RT ML-estimated volume per atom of Ba₂IrSbPb₂O: 27.2 Å³ per atom
RT ML-estimated fundamental gap of InCuSe₁.₇₂S₀.₂₈: 1.0 electron volts